# Values estimated by a neural network

glassy Ge44S42Te14 by ML-r2SCAN with HSE06's shift (remark: a learned potential made the glass; this method failed a lab check) -> estimated Tauc gap 0.96 eV
glassy Ir65P26Te9 by ML-DFT-r2SCAN (remark: a learned potential made the glass) -> formation energy -0.16 eV/atom
CdS0.25Se0.5625Te0.1875/In0.4375Al0.5625As0.3125Sb0.6875 heterostructure, strained to GaSb (001) by ML-HSE06 + spin-orbit coupling (remark: this method failed a lab check) -> electron barrier from the first layer into the second 0.79 eV
InPd2Ca2 (space group P4/mbm, tetragonal) by ML-DFT-r2SCAN -> bulk modulus 62 GPa
Ca3BN3 (space group P4/mmm, tetragonal), Fe_Ca by ML-DFT-HSE06 (remark: further charges may be stable) -> transition level above valence band (+1/0) 0.53 eV
ZnIn2SnO6 (space group Ibca) by ML-DFT-r2SCAN -> shear modulus 64 GPa
NbLaO4 (space group C2/c, monoclinic), Ni_Nb, in the growth that favours it most by ML-r2SCAN with HSE06 band edges (remark: further charges may be stable) -> formation energy with Fermi level in mid gap 1.00 eV
Ca3Nb2As4O16 (space group Pnma) by ML-DFT-HSE06 -> estimated band gap 4.02 eV
glassy S78Si22 by ML-r2SCAN with HSE06's shift (remark: a learned potential made the glass; this method failed a lab check) -> estimated Tauc gap 2.90 eV
Ti5Mg4SiO16 (space group Cm, monoclinic) by ML-DFT-r2SCAN -> formation energy -3.19 eV per atom
RbLiBaH4 (space group Cmcm) by ML-DFT-r2SCAN -> hole mass 1.09 m_e
Sn (space group Fd-3m, cubic), dilute limit of Au doping by ML-DFT-r2SCAN -> heat of solution from its element 0.58 eV